Surrogate-model predictions

Q: What does ML-predicted HSE give for the (As_Si + S_Si) complex in zinc-blende GeSi (ordered alloy phase)?
A: The binding energy (positive if they attract) (As_Si(+1) + S_Si(0) + e⁻ → As_Si–S_Si(0)) is 0.31 eV.

Task: estimate the surrogate HSE result for the (Lu_Ga + Si_Ga) complex in wurtzite GaN.
Answer: binding energy (positive if they attract) (between neutral defects) 0.12 eV

Q: What does ML-HSE give for the (I_O + O_i) complex in monoclinic HfO2?
A: The binding energy (positive if they attract) (Fermi level at the host's own trapped hole's level) is 0.13 eV.

Task: estimate the estimated HSE result for the (Ba_Si + Vac_Si) complex in alpha-quartz O2Si in P3221, trigonal.
Answer: binding energy (positive if they attract) (Fermi level at mid-gap) 4.05 eV

Task: estimate the estimated HSE result for the (Mg_Ga + Be_i) complex in beta-Ga2O3 in C2/m, monoclinic.
Answer: binding energy (positive if they attract) (between neutral defects) 4.34 eV

Q: What does surrogate HSE give for the (C_O + Mn_Mg) complex in magnesium oxide (MgO) in Fm-3m, cubic?
A: The binding energy (positive if they attract) (Fermi level at the conduction band's bottom) is 0.19 eV.

Q: What does ML-predicted HSE give for the (B_C + Co_i) complex in cubic diamond (C)?
A: The binding energy (positive if they attract) (Fermi level at the conduction band's bottom) is 0.02 eV.

Q: What does estimated HSE give for the (As_N + Nb_Si) complex in beta-N4Si3?
A: The binding energy (positive if they attract) (As_N(-1) + Nb_Si(-2) → As_N–Nb_Si(-3)) is 1.21 eV.

Task: estimate the ML-HSE result for a vacancy of N next to a vacancy of N in wurtzite AlN in P63mc.
Answer: binding energy (positive if they attract) (between neutral defects) 1.03 eV

Q: What does ML-estimated HSE give for the (K_Y + N_i) complex in cubic O3Y2?
A: The binding energy (positive if they attract) (between neutral defects) is 3.69 eV.

Q: What does surrogate HSE give for the (Be_Al + Y_Al) complex in α-Al2O3?
A: The binding energy (positive if they attract) (Be_Al(+1) + Y_Al(0) → Be_Al–Y_Al(+1)) is 0.7 eV.

Q: What does ML-HSE give for Se on As's site next to a vacancy of As in zinc-blende GaAs in F-43m?
A: The binding energy (positive if they attract) (Se_As(+1) + v_As(-1) → Se_As–v_As(0)) is 0.55 eV.

Task: estimate the ML-predicted HSE result for the (Cl_C + P_C) complex in 3C-CSi in F-43m, cubic.
Answer: binding energy (positive if they attract) (Cl_C(+1) + P_C(+1) + 2 e⁻ → Cl_C–P_C(0)) -0.22 eV

Task: estimate the surrogate HSE result for Ga on N's site next to Sn on B's site in h-BN in P63/mmc.
Answer: binding energy (positive if they attract) (Ga_N(+2) + Sn_B(+1) → Ga_N–Sn_B(+3)) 0.79 eV

Q: What does surrogate HSE give for the (As_Ge + In_Ge) complex in rutile GeO2 in P42/mnm, tetragonal?
A: The binding energy (positive if they attract) (As_Ge(+1) + In_Ge(0) → As_Ge–In_Ge(+1)) is 0.29 eV.

Task: estimate the ML-predicted HSE result for the (As_O + In_Zr) complex in baddeleyite (O2Zr).
Answer: binding energy (positive if they attract) (As_O(+2) + In_Zr(-1) → As_O–In_Zr(+1)) 1 eV